The numbers that follow are not calculations or measurements: all are machine-learned estimates of what the specified method would give. Some random noise has been added.

The entry for Li in an interstitial position paired with a Bi dopant on an Al site in wurtzite aluminum nitride (P6₃mc, #186) records the estimated DFT-HSE06 E_bind for neutral pair from neutral constituents (positive = bound) as 0.6 eV.
For a defect pair of substitutional gold on the silicon site and substitutional scandium on the germanium site in zincblende SiGe (compositionally ordered alloy), we find the estimated DFT-HSE06 association energy for neutral pair from neutral constituents (energy cost of separating the pair) to be 1.69 eV.
The binding energy Eb (neutral defects, energy released on pairing) that estimated DFT-HSE06 assigns to the Sn–O complex (Sn_B–O_As) in cubic BAs is about 2.3 eV.
What does estimated DFT-HSE06 give for the pairing energy (neutral pair from neutral constituents, energy cost of separating the pair) of Zr on a lattice site complexed with the Mo interstitial (Zr_Si–Moᵢ) in silicon-I? 1.55 eV.
Based on estimated DFT-r2SCAN, the relaxed work of separation (cost per unit area of detaching the film, with the impurity on the more favourable face) for the Bi(0001)/HfSi2(111) (C49 type) boundary decorated with an amount of C equivalent to 1.29 ML (remark: not checked against measurements) is estimated at 0.5 J m⁻².
The pairing energy for neutral defects (positive = bound) for the Pt-S pair (Pt_Y–S_i) in cubic yttrium(III) oxide (Ia-3, #206), according to estimated DFT-HSE06, is 2.2 eV.
Q: What is the estimated DFT-r2SCAN segregation energy for a substitutional Sn atom at the boundary between Si(110) and a film of YPt2 (remark: an idealized interface)? A: -0.67 eV.
For a system consisting of the Se_Si substitutional defect placed at the V (bcc)-on-Si(110) interface (remark: an idealized interface), the estimated DFT-r2SCAN minimum segregation energy (interface minus semiconductor interior, at the most favourable site) is -1.86 eV.
Q: What is the estimated DFT-r2SCAN minimum segregation energy (interface minus semiconductor interior, at the most favourable site) for an extra Cl atom between lattice sites at the buried interface of ScGe (CrB type)-covered Si(001) (remark: an idealized interface)? A: about -4.1 eV.
The value we adopt for the estimated DFT-r2SCAN interfacial segregation energy of an interstitial S atom at the junction of TiIr (relaxed from COD 1523519) and Si(110) (remark: an idealized interface) is about -1.61 eV.
Q: What is the estimated DFT-HSE06 pairing energy (neutral defects, isolated defects minus complex) for the hydrogen-copper pair (H$_{\mathrm{Se}}$–Cu$_{\mathrm{i}}$) in 2H-tungsten diselenide? A: about 1.0 eV.
The estimated DFT-r2SCAN relaxed work of separation (impurity left on the energetically preferred surface) for the Ca(111)/Al-terminated V2AlC(0001) (211 MAX type) interface after the addition of a sheet density of 9.6e14 F atoms per cm² (remark: not checked against measurements) is about 1.16 J m⁻².
Note on the first-neighbour pair formed by Ga substituting for W and a vacancy left by a missing S atom in 1L-WS2: pair dissociation energy (energy needed to split the neutral pair into isolated neutral defects) with estimated DFT-HSE06 is 1.4 eV.
Here the total complex binding energy (summed formation energies of the neutral constituents minus that of the neutral cluster) for a vacancy decorated with one P and one Mg on adjacent substitutional sites in diamond-cubic Ge (Fd-3m) is given by estimated DFT-HSE06 as 3.9 eV.
Our estimated r2SCAN+rVV10 estimate of the relaxed separation work for Pd(001) on In2O3(110) (bixbyite structure) with 1.1e15 atoms/cm² of B trapped beneath the film (remark: this method failed a lab check: a work of adhesion's change between two substrates) is 2.2 J m⁻².
